Throughout this document, values are a machine-learned model's estimates of what the named functional would produce, not calculations or measurements. Some random noise has been added.

ML-r²SCAN puts the segregation energy for one molybdenum atom in an interstitial position placed at the NbGe2-on-SiGe(110) interface (remark: an idealized interface) at -2.5 eV.
This section concerns the Ag(001)/MgF2(110) stack with a sheet density of 1.1e15 fluorine atoms per cm² between the layers (remark: not checked against measurements), whose work of separation after relaxation in ML-r²SCAN is 1.00 J/m^2.
The short answer is that the ML-r²SCAN bulk-to-interface segregation energy for the Ni4B3/Si(001) heterointerface hosting carbon substituting for Si (remark: an idealized interface) is about -0.8 eV.
In the case of an extra platinum atom between lattice sites placed at the NbGe2-on-Si(111) interface (remark: an idealized interface), the interface segregation energy from ML-r²SCAN is -2.6 eV.
For Co at the Mo position complexed with In at the Mo position (Co_Mo–In_Mo) in 2H-molybdenum disulfide, the association energy for neutral pair from neutral constituents (isolated defects minus complex) at the ML-HSE06 level of theory is 0.8 eV.
For the minimum segregation energy (interface minus semiconductor interior, at the most favourable site) for one beryllium atom in place of a host Si atom at the plane of contact between HfTiO4 and Si(001) (remark: an idealized interface; a learned potential made the glass), the ML-r²SCAN value is about -0.5 eV.
For a system consisting of a single nickel interstitial at the interface of IrO2 on Si(110) (remark: an idealized interface), the ML-r²SCAN best-site segregation energy is -1.01 eV.
Applied to an overlayer of Ag(111) on W2C(101) with sulfur at a coverage of 0.25 ML at the buried interface (remark: not checked against measurements), ML-r²SCAN gives the impurity-modified work of separation as 0.74 J/m^2.
